gold (111)/lithium oxide (111) by ML-r2SCAN+rVV10 with HSE06 band edges -> n-type Schottky barrier height 5.4 eV